Machine-learning estimates, not calculations

{"compound": "orthorhombic NiSi(011)/hexagonal CoSn(10-10) interface", "method": "ML-estimated r²SCAN+rVV10", "W_sep [J/m²]": 3.2}
{"compound": "W(110)/MnP-type PdSi(111) interface", "method": "ML-estimated r²SCAN+rVV10", "remark": "this method has passed no lab check, and failed one on pairs that react", "W_sep [J/m²]": 4.2}
{"compound": "tetragonal CoSn2(101)/cubic NaBr(100) interface", "method": "ML-estimated r²SCAN+rVV10", "remark": "this method failed a lab check: work of separation", "W_sep [J/m²]": 0.3}
{"compound": "cubic Ag(100)/monoclinic Sr2Ru3O10(10-1) interface", "method": "ML-estimated r²SCAN+rVV10", "W_sep [J/m²]": 1.4}